# A fitted model's guesses for known or invented materials

## ordered BaZnSn₀.₅Si₀.₅ [P-6m2]
ML-DFT-r2SCAN results
imaginary part of the interband dielectric function at 0.5 eV: 5